Surrogate-model predictions for materials that may not exist (not calculations):

- GdSi on InP(110): ML-r²SCAN interfacial energy -0.5 J/m^2